Properties predicted by machine learning (not simulated directly)

When melt-quenched amorphous La0.49As0.28Ge0.23 is calculated with ML-r²SCAN (remark: a learned potential made the glass), the static dielectric constant is 24. When Ba2ZnB6S12 (R-3) is calculated with ML-GW (G₀W₀@r2SCAN), the estimated band gap is 4.3 eV. When melt-quenched amorphous Se0.43S0.33Ge0.14Al0.1 is calculated with ML-r2SCAN+D3 (remark: a learned potential made the glass), the formation energy is -0.3 eV/atom. When Ta3Bi3Au2O (P4/mmm) is calculated with ML-r²SCAN, the estimated band gap is 0.0 eV. We ran ML-r²SCAN on (Nb,La)O_x-inserted amorphous SiO2/HfO2 (inserted cations: 50% Nb, 50% La) (remark: a learned potential made the glass; this method failed a lab check; the HfO2 is largely crystalline) and found that its threshold shift is -0.37 V. We ran ML-r²SCAN on Ca3Al3N5 (R3m) and found that its static dielectric constant is 14. When VAu5Zn (P4/mmm) is calculated with ML-r²SCAN, the bulk modulus is 132 GPa. When a neutral Nb vacancy (V_Nb) in Sc3NbPd12 (P4/mmm) (Nb-rich) is calculated with ML-r²SCAN, the formation energy is 2.9 eV. We ran ML-r2SCAN+rVV10, from the Fermi surface on Pb3Te2Se2 (C2/m) and found that its mean plasma frequency is 2.1 eV. We ran ML-HSE06+D3 on SiGeTeO6 (P-31c) and found that its formation energy is -1.8 eV per atom. We ran ML-r²SCAN on Zr3FePt2In2Sn (Imm2) and found that its bulk modulus is 137 GPa. When P3_121 GeO2 (10-11)/P-3m1 Ba5Nb4O15 (0001) is calculated with ML-r2SCAN+rVV10 with HSE06 band edges, the valence offset (film less substrate) is -2.9 eV. We ran ML-r²SCAN on VAg3Te2S2 (P2_1) and found that its mean lattice thermal conductivity with one isotope of each element at 300 K by the Boltzmann equation in r2SCAN is 0.6 W/(m K). We ran ML-r2SCAN+rVV10 with HSE06 band edges on P-3m1 Nd2O3 (0001)/F-43m GaAs (100), fit 4 (remark: 4f levels left out) and found that its valence offset (film less substrate) is -2.8 eV. When melt-quenched amorphous Te0.57Sb0.25As0.18 is calculated with ML-r2SCAN+D3 (remark: a learned potential made the glass), the formation energy is 0.0 eV/atom. We ran ML-r²SCAN on amorphous As62Y24S14 (remark: a learned potential made the glass) and found that its static dielectric constant is 20. We ran ML-r2SCAN+U on BeMnO2 (Pna21) and found that its hole mass is 5 m_e. We ran ML-r2SCAN+rVV10 on CsTlIr2O (R3) and found that its estimated band gap is 0.0 eV. When TiVIrAl(331) surface (F-43m) is calculated with ML-r2SCAN+rVV10, the ionization energy is 4.2 eV. We ran ML-HSE06 + SOC on the Al0.5625Ga0.4375P0.25Sb0.75/In0.1875Al0.8125As0.375P0.3125Sb0.3125 interface on GaAs(001) (remark: this method failed a lab check) and found that its hole barrier from the first layer into the second is 0.5 eV. When La0.6Ga0.4O1.6/Si is calculated with ML-r2SCAN with hybrid band edges (remark: a learned potential made the glass; this method failed a lab check), the electron barrier is 1.4 eV. When a VNi2Ga/diamond (111) Schottky junction is calculated with ML-r2SCAN with HSE06 band edges (remark: this method failed a lab check), the electron barrier is 4.1 eV. We ran ML-PBEsol on Ba7Cu8AgSb(001) surface (P4_2/nmc) and found that its surface energy is 0.3 J/m². When Fm-3m Rh (111) on a P6_3/mmc MoTe2 (0001) substrate is calculated with ML-r2SCAN+rVV10 with HSE06 band edges (remark: this method failed a lab check), the electron barrier is 0.5 eV. We ran ML-PBEsol on YSc2Ga9 (P4/mmm) and found that its bulk modulus is 81 GPa. When V2SbO2 (R-3m) is calculated with ML-r2SCAN+D4, the bulk modulus is 104 GPa. We ran ML-r²SCAN on Os4Al4Ge3(113) surface (P-4c2) and found that its surface energy is 2.2 J/m². When BaLuNaTe2S (P2_12_12_1) is calculated with ML-r2SCAN and r2SCAN+rVV10, the electronic permittivity is 6.2. When melt-quenched amorphous Hf0.56Si0.22Ga0.16Al0.06O1.89 is calculated with ML-r²SCAN (remark: a learned potential made the glass), the static dielectric constant is 13. When Sr3Li12Al5Ru8Rh3 (I4/mmm) is calculated with ML-r²SCAN, the estimated band gap is 0.0 eV. We ran ML-r²SCAN on MnCoSn4 (I422) and found that its estimated band gap is 0.0 eV. We ran ML-r2SCAN with hybrid band edges on amorphous In2O3 on GaN (remark: a learned potential made the glass; this method failed a lab check) and found that its electron barrier is -1.7 eV.